Estimates, from a fitted model

# ML-estimated Debye temperature θ_D [kelvins]; ML-estimated thermal conductivity λ [W/(m K)]
Fe0.093Ir0.837Te2 | 218 3.11
AgGa0.8Al0.2Te2 | 181 1.02
Hg2Mo4O8 (R-3) | 269 4.55
SrNiAsO | 294 6.9
ZnCu2O4 | 413 6.5
CuPtGe | 247 13.3
LuSi0.9Ir0.1Sb (F-43m, No. 216) | 272 9.1
Ti2Cr3P3 | 609 7.5
FeBi2 | 161 5.4
rhodium(III) bromide (RhBr3) (C2/m, No. 12) | 161 1.98
Mo5Si1.9P1.1 | 443 14.6
CsMgSb | 184 2.25
Fe2.244Ni0.396GeTe2 | 218 2.99
CaCu2Sb2 | 234 23.7
CaAg1.86P1.2As0.8 | 243 6.2
YS3 (Cmcm, No. 63) | 293 4.95